Values estimated by a neural network for possibly hypothetical materials:

- LiYSc2S4 (P4/mmm): ML-r²SCAN interband ε2 (1 eV) 2.94
- La9Y6Be27Al18Ge10 (Immm): ML-r²SCAN interband ε2 (1 eV) 30.8
- Ti3V3In2Cu2Sn2 (F-43m): ML-r²SCAN interband ε2 (1 eV) 23.8
- Sc2Si9Zn (Cmmm): ML-r²SCAN interband ε2 (1 eV) 42.2
- dysprosium cobalt antimonide Dy5CoSb2 (Pnma): ML-r2SCAN+rVV10 interband ε2 (1 eV) 27.0
- scandium iridium phosphide Sc2Ir6P (Fm-3m): ML-r²SCAN interband ε2 (1 eV) 25.3
- lanthanum zinc boride La2Zn5B4 (Fmmm): ML-r²SCAN interband ε2 (1 eV) 28.1
- BeGaF6 (Fm-3m): ML-r²SCAN interband ε2 (1 eV) 0.67
- Ca2CuIn (C2/m): ML-r²SCAN interband ε2 (1 eV) 27.8
- Zr-Ir-Au compound Zr6IrAu (I4/mmm): ML-r²SCAN interband ε2 (1 eV) 50.9
- V4GeN2As (P-6m2): ML-r²SCAN interband ε2 (1 eV) 44.5
- thallium bismuth copper oxide TlBi2CuO5 (P4/mmm): ML-r²SCAN interband ε2 (1 eV) 2.18
- strontium platinum copper arsenide SrPtCuAs2 (P4/nmm): ML-r²SCAN interband ε2 (1 eV) 30.1
- As2Te (C2/m): ML-r2SCAN+rVV10 interband ε2 (1 eV) 27.8
- ordered SrAu2Sn1.5Si0.5 (P-4m2): ML-r²SCAN interband ε2 (1 eV) 25.6
- Ba-La-Au-Zn compound BaLaAuZn (Amm2): ML-r²SCAN interband ε2 (1 eV) 37.4
- Ba-In-Au compound Ba3In4Au2 (P-6m2): ML-r²SCAN interband ε2 (1 eV) 26.6
- radium yttrium scandium selenide Ra8Y3Sc9Se24 (C2/m): ML-r2SCAN+rVV10 interband ε2 (1 eV) 1.34
- strontium lutetium cobalt boride SrLu2Co9B2 (C2/m): ML-r²SCAN interband ε2 (1 eV) 44.2
- Hf-In-Ga compound HfIn9Ga2 (P4/mmm): ML-r²SCAN interband ε2 (1 eV) 88
- CaSn2P2 (R-3m): ML-r2SCAN+rVV10 interband ε2 (1 eV) 5.7
- calcium magnesium iron boride Ca2Mg2Fe4B (I4/mmm): ML-r²SCAN interband ε2 (1 eV) 28.3
- Ta-V-Hf compound TaV2Hf6 (P6/mmm): ML-r²SCAN interband ε2 (1 eV) 41.9
- ScMnCoC2 (I-4m2): ML-r²SCAN interband ε2 (1 eV) 27.2